Estimated by a model fitted to DFT

At the ML-predicted HSE06 level, an extra N atom between lattice sites next to Sr substituting for Ga in wurtzite GaN (remark: shallow levels aren't counted) shows a +2/+1 level relative to the VBM of 0.92 eV.

At the ML-HSE06 level, the nearest-neighbour pair of Zn occupying one Hf site and O at a site normally held by Zr in HfZrO4 in Pc (an ordered alloy) (remark: shallow levels aren't counted) shows a thermodynamic -1/-2 level above the valence band of 1.78 eV.